Neural-network predictions for possibly hypothetical materials.

Calculations on InNb5 (Cmmm, No. 65) with ML-r2SCAN yield a product of bulk resistivity and mean free path (ρ0λ) along the optimal axis of 9.1 ×10⁻¹⁶ Ω m². Calculations on Se vacancy in NdPSe (Pnma) with ML-HSE06 (remark: further charges may be stable; 4f levels left out) yield a donor level (+1/0) below Ec of 0.01 eV.